crystal & symmetry & method & quasi-static Q$_{LSPR}$ (−ε$_1$/ε$_2$) at 633 nm \\
\hline
ZnCu7Ag4Au8 & P-6m2 & ML-DFT-r2SCAN & 2.30 \\
orthorhombic W$_{14}$IrPd & #65 & ML-DFT-r2SCAN & 0.06 \\
tetragonal YTa$_4$Mo$_2$Ir$_2$ & #131 & ML-DFT-r2SCAN & 0.00 \\
orthorhombic YInGe & #63 & ML-DFT-r2SCAN & 0.08 \\
monoclinic Ca$_2$Pt$_2$In$_3$ & #12 & ML-DFT-r2SCAN & 0.33 \\
monoclinic Hf$_3$La$_2$Ga$_2$ & #12 & ML-DFT-r2SCAN & 0.09 \\
orthorhombic YAu$_2$Si$_4$ & #47 & ML-DFT-r2SCAN & 0.02 \\
tetragonal Ca$_2$Pd$_4$AgSb$_3$ & #115 & ML-DFT-r2SCAN & 0.41 \\
hexagonal MgAl$_5$ & #191 & ML-DFT-r2SCAN & 2.08 \\
orthorhombic Zn$_2$GeOsPd$_2$Au$_4$ & #25 & ML-DFT-r2SCAN & 0.34 \\
rhombohedral Sr$_3$LaMgZn$_8$In$_3$ & #160 & ML-DFT-r2SCAN & 0.44 \\
trigonal Lu$_3$Sc$_6$Se$_4$S$_8$ & #156 & ML-r2SCAN+rVV10 & 0.01 \\
rhombohedral Ga$_2$Co$_3$Zn & #166 & ML-DFT-r2SCAN & 0.22 \\
tetragonal Ba$_2$Ru$_3$AlSn$_4$ & #115 & ML-DFT-r2SCAN & 0.17 \\
orthorhombic Hf$_3$ZrS & #38 & ML-DFT-r2SCAN & 0.03 \\
cubic MgZrAgZn & #216 & ML-DFT-r2SCAN & 0.13 \\
monoclinic Ba$_4$Ga$_3$Cu$_3$Ni$_4$Sn$_2$ & #12 & ML-DFT-r2SCAN & 0.24 \\
rhombohedral Y$_3$NpGe$_3$ & #161 & ML-DFT-r2SCAN & 0.00 \\
tetragonal Sr$_2$Pt$_3$Ga$_4$Sb & #115 & ML-DFT-r2SCAN & 0.38 \\
tetragonal Ni$_9$InGa$_2$ & #123 & ML-DFT-r2SCAN & 0.62 \\
Ca2Pt4AgGe3 & P-4m2 & ML-DFT-r2SCAN & 0.56 \\
tetragonal Zr$_5$Cu$_2$Mo & #140 & ML-DFT-r2SCAN & 0.18 \\
hexagonal Ba$_{10}$Sc$_3$Ag$_3$ & #193 & ML-DFT-r2SCAN & 0.55 \\
orthorhombic Y$_3$AgRhPd$_2$Sn$_2$ & #38 & ML-DFT-r2SCAN & 0.00 \\